A fitted model's guesses for known or invented materials:

ML-r2SCAN+U run on Gd2Ga3Fe5B6O24 [P-1] finished: incompressibility = 185 GPa
ML-r2SCAN with HSE06 band edges run on Pt3Si/AlGaN2(0001) stack (remark: this method failed a lab check) finished: n-type barrier height = 2.24 eV
ML-r²SCAN run on TiW23N48 [C222] finished: E_form = -0.27 eV/atom
ML-HSE06 on a learned potential's paths run on BaTcSi3O9 [P-6c2], Ba migration by the vacancy mechanism, charge: 2, path: the easiest finished: migration energy barrier = 1.91 eV
ML-r²SCAN run on CaRh2PdB [P4/mmm] finished: incompressibility = 157 GPa
ML-HSE06+SOC run on In0.375Ga0.625As0.75P0.25/In0.1875Al0.125Ga0.6875As on InP(001) (remark: this method failed a lab check) finished: conduction-band offset (In0.1875Al0.125Ga0.6875As minus In0.375Ga0.625As0.75P0.25) = 0.08 eV
ML-r²SCAN run on Sc2PdGa2 [P4/mbm], (001) facet finished: WF = 3.72 eV
ML-r2SCAN+rVV10 with HSE06 band edges run on P-3m1 Ta2C(0001) on F-43m AlAs(110), fit 2 (remark: this method failed a lab check) finished: n-type barrier height = 0.56 eV
ML-HSE06 run on C12H12CuSi10O6 [P-1] finished: predicted energy band gap = 3.10 eV
ML-r2SCAN+U run on Pb2VO4 [P21/c] finished: modulus of elasticity in shear = 20.0 GPa
ML-r²SCAN run on TlAsO3 [R3m] finished: isotopically pure average lattice thermal conductivity at 300 K (r2SCAN, BTE) = 1.14 W m-1 K-1
ML-r2SCAN+rVV10 run on Rb3Br2Cl [I4/mmm] finished: effective mass of a hole (m*_h) = 3.6 m0
ML-r²SCAN run on Mg2NCl (magnesium nitride chloride) [Pna21] finished: ε_∞ = 3.64
ML-r2SCAN+rVV10 with HSE06 band edges run on Zn3Si3Ag6Te4S8 [Pm], antisite zinc on the silver sublattice (Zn_Ag), in the growth limit that most favours this defect (remark: further charges may be stable) finished: defect formation energy E^f for a mid-gap Fermi level = 0.76 eV
ML-r²SCAN run on Hf4InC2As [P-6m2] finished: ρ(300 K) = 22.2 μΩ·cm
ML-GW (G0W0@r2SCAN) run on Ga3O3(PO4) [R3m] finished: predicted energy band gap = 6.58 eV
ML-r2SCAN with HSE06 band edges run on TlAg2AsS4 [I-42m], thallium-site vacancy (V_Tl) (remark: further charges may be stable) finished: acceptor ionization energy (0/-1) = 0.05 eV
ML-r²SCAN run on LaZn6Ga2 [P4/mmm] finished: modulus of elasticity in shear = 41.9 GPa
ML-r²SCAN run on Ba2PuRuO6 [Fm-3m] finished: E_form = -2.71 eV/atom
ML-r²SCAN run on La3AuO [Cmcm], (021) surface finished: E_surf = 0.83 J/m^2
ML-r2SCAN+rVV10 with HSE06 band edges run on P-6m2 WN(10-10) on P-4m2 Ga2AsP(100) [zincblende (110)] (remark: this method failed a lab check) finished: n-type barrier height = 0.98 eV
ML-r2SCAN+rVV10 with HSE06 band edges run on VN(100) [Fm-3m]/BeO2H2(011) [P212121] (remark: this method failed a lab check) finished: n-type barrier height = 2.09 eV
an ML model of a dielectric-dependent hybrid+SOC run on junction between β-(AlxGa1−x)2O3 (x = 0.75) and β-AlGaO3 on β-Al0.25Ga1.75O3(010) (remark: this method failed a lab check) finished: valence-band offset (β-Al1.5Ga0.5O3 minus β-AlGaO3) = -0.13 eV
ML-r²SCAN run on LiCa2Y2AgS6 [P-1] finished: effective mass of a hole (m*_h) = 1.09 m0
ML-r2SCAN+rVV10 with HSE06 band edges run on CsPbCl3(110) [Pm-3m] on a Pb2O3(10-1) [P21/c] substrate finished: valence-band offset (CsPbCl3 minus Pb2O3) = 1.55 eV
ML-r²SCAN run on VCoSi/ZnSe(110) stack finished: interfacial energy = 1.87 J/m^2
ML-r2SCAN+rVV10 run on EuCuBi [P63/mmc] finished: E_form = -0.63 eV/atom
an ML model of the study of a defect (r2SCAN+rVV10, against HSE06's band edges) run on AgP15 [P-1], carbon replacing phosphorus (C_P) (remark: further charges may be stable) finished: energy of formation of the defect with the Fermi energy at the gap centre, in the growth limit that favours it = 1.97 eV
ML-r²SCAN run on ScCrCoB6 [Pbam] finished: incompressibility = 243 GPa
ML-r²SCAN run on Si–Al–Sc–O–N glass (27.39 at.% Si, 10.42 at.% Al, 0.77 at.% Sc, 41.15 at.% O and 20.27 at.% N) (remark: a learned potential made the glass) finished: ΔE_f = -2.28 eV/atom
ML-r2SCAN+rVV10 run on SnGe4Sb [C2/c], (31-1) surface finished: E_surf = 0.81 J/m^2
ML-r2SCAN with hybrid band edges run on film of a-Dy0.6Ga0.4O1.5 on InAs (remark: a learned potential made the glass; this method failed a lab check; 4f levels left out) finished: conduction band discontinuity (Dy0.6Ga0.4O1.5 minus InAs) = 2.61 eV